Estimates for ideal, clean interfaces

Pnma FeB(210) on I4/mcm Co2B(101); surrogate r2SCAN+rVV10; work of separation: 3.92 J/m²
tetragonal lead chlorofluoride (001)/tetragonal lead titanate (100); surrogate r2SCAN+rVV10; work of separation: 0.79 J/m²
orthorhombic FeAl₆ (100)/cubic cesium hydride (100); surrogate r2SCAN+rVV10 (remark: this method failed a lab check: work of separation); work of separation: 0.64 J/m²
monoclinic scandium tantalate (110)/monoclinic magnesium tungstate (110); surrogate r2SCAN+rVV10; work of separation: 1.65 J/m²